Estimated by a model fitted to DFT

With estimated r2SCAN+rVV10, we obtain for orthorhombic Pd3Te2(010) on top of orthorhombic CuTe(001) a work of separation (WoS) of 0.71 J m-2. Calculations on rhombohedral Pd20Te7(11-20) on top of trigonal ZrSe2(0001) with estimated r2SCAN+rVV10 (remark: this method failed a lab check: work of separation) yield a work of separation (WoS) of 0.69 J m-2. Calculations on CaCu5-type ThIr5(0001) on top of cubic YB12(111) with estimated r2SCAN+rVV10 yield a work of separation (WoS) of 6.64 J m-2. With estimated r2SCAN+rVV10, we obtain for rhombohedral InSe(0001) on top of trigonal Hf2N2S(0001) a work of separation (WoS) of 0.28 J m-2.